Estimates for ideal, clean interfaces

Pnma SrNbO3(100) on P21/c Ca3WO6(010) was studied in ML-estimated r2SCAN+rVV10 (remark: this method failed a lab check: work of separation), where its interfacial work of separation equals 2.8 J/m².